Estimated by a model fitted to DFT

Task: estimate the ML-estimated HSE06 result for the complex formed by Y replacing Hf and Nb replacing Hf (YHf–NbHf) in ferroelectric orthorhombic hafnium oxide (remark: shallow levels aren't counted).
Answer: donor level (+1/0) above Ev 0.45 eV

Task: estimate the surrogate HSE06 result for the complex formed by N replacing O and Ga replacing O (NO–GaO) in α-alumina.
Answer: Eb (positive = bound) for Ga_O^{•} + N_O^{×} → (Ga_O-N_O)^{•} 2.43 eV

Q: What does surrogate HSE06 give for the complex formed by Sr replacing C and Ge replacing Si (SrC–GeSi) in 4H-silicon carbide?
A: The Eb (positive = bound) for neutral pair from neutral constituents is 0.4 eV.

Q: What does ML-predicted HSE06 give for the complex formed by a Mn interstitial defect and Hf replacing Ga (Mn_i–Hf_Ga) in gallium nitride (remark: shallow levels aren't counted)?
A: The transition level (+4/+3) above Ev is 0.07 eV.